monoclinic CaV2SiF10 (P21, #4) / ML-r2SCAN / max. phononic bandgap width: 73 cm⁻¹
orthorhombic SrTb2O4 (Pnma, #62) / ML-r2SCAN / max. phononic bandgap width: 28 cm⁻¹
BiMg2InS6 (R3) / ML-r2SCAN / max. phononic bandgap width: 9 cm⁻¹
orthorhombic Al7BH8Se16 (Cmmm, #65) / ML-r2SCAN / max. phononic bandgap width: 1749 cm⁻¹
hexagonal ScGeCo (P-62m, #189) / ML-r2SCAN / max. phononic bandgap width: 0 cm⁻¹
tetragonal Eu4P2O (I4/mmm, #139) / ML-r²SCAN+rVV10 / max. phononic bandgap width: 67 cm⁻¹
tetragonal Sm2Be2RuO7 (P-421m, #113) / ML-r2SCAN / max. phononic bandgap width: 19 cm⁻¹
monoclinic Y2Sc4In3C3 (C2/c, #15) / ML-r2SCAN / max. phononic bandgap width: 80 cm⁻¹
tetragonal CoTiO4 (I41md, #109) / ML-r²SCAN+U / max. phononic bandgap width: 18 cm⁻¹
monoclinic Rb5V3Ga6P3O25 (P21, #4) / ML-r²SCAN+U / max. phononic bandgap width: 166 cm⁻¹
CaSO4 (Pnma) / ML-r²SCAN+rVV10 / max. phononic bandgap width: 323 cm⁻¹
hexagonal PrMgAl11O19 (P63mc, #186) / ML-r2SCAN / max. phononic bandgap width: 10 cm⁻¹
monoclinic NaCaMn2(HPS4)2(PS4) (C2/c, #15) / ML-r²SCAN+U / max. phononic bandgap width: 1163 cm⁻¹
monoclinic KAu(SO4)2 (C2/c, #15) / ML-r2SCAN / max. phononic bandgap width: 188 cm⁻¹
rhombohedral Cs21Rb3Tb7TlTe24 (R-3, #148) / ML-r²SCAN+rVV10 / max. phononic bandgap width: 13 cm⁻¹
Zn2SnS4 (I-4) / ML-r²SCAN+rVV10 / max. phononic bandgap width: 42 cm⁻¹
orthorhombic AgC3N4H2 (Pna21, #33) / ML-r2SCAN / max. phononic bandgap width: 1249 cm⁻¹
tetragonal AgBiOTe (P4/nmm, #129) / ML-r2SCAN / max. phononic bandgap width: 38 cm⁻¹
K2MnV2O6Br2 (Cmm2) / ML-r²SCAN+U / max. phononic bandgap width: 215 cm⁻¹
monoclinic Cs5Y5Cr4Mo6O40 (P2/c, #13) / ML-r2SCAN / max. phononic bandgap width: 248 cm⁻¹
monoclinic BaAgScSe3 (P21/m, #11) / ML-r2SCAN / max. phononic bandgap width: 1 cm⁻¹
Ba7Mn4O15 (P21/c) / ML-r²SCAN+U / max. phononic bandgap width: 21 cm⁻¹
orthorhombic Mg2FeIrO8 (Cmmm, #65) / ML-r2SCAN / max. phononic bandgap width: 14 cm⁻¹
cubic Mg3NbN3F (Pm-3m, #221) / ML-r2SCAN / max. phononic bandgap width: 9 cm⁻¹
BiSb2Te3AsSe3 (P-1) / ML-r²SCAN+rVV10 / max. phononic bandgap width: 3 cm⁻¹
double perovskite Sr2GdNbO6 / ML-r2SCAN / max. phononic bandgap width: 124 cm⁻¹
RbAgZrSeS2 (P21/m) / ML-r2SCAN / max. phononic bandgap width: 5 cm⁻¹
orthorhombic SmHfO3Cl (C222, #21) / ML-r2SCAN / max. phononic bandgap width: 27 cm⁻¹
Na2W2O7 (P-1) / ML-r2SCAN / max. phononic bandgap width: 52 cm⁻¹
SrAl2Cl8 (P2/c) / ML-r²SCAN+rVV10 / max. phononic bandgap width: 124 cm⁻¹
cubic Ni4B6O13 (I-43m, #217) / ML-r²SCAN+U / max. phononic bandgap width: 7 cm⁻¹
rhombohedral Mg3SnCl8 (R-3m, #166) / ML-r²SCAN+rVV10 / max. phononic bandgap width: 4 cm⁻¹